Estimated by a model fitted to DFT

Within ML-predicted HSE06, Hf-site B neighboring an interstitial Cu atom (B_Hf–Cu_i) in monoclinic HfO2 (space group P2_1/c, #14) (remark: shallow levels aren't counted) is found to have a transition level above valence band (+3/+2) of 0.2 eV.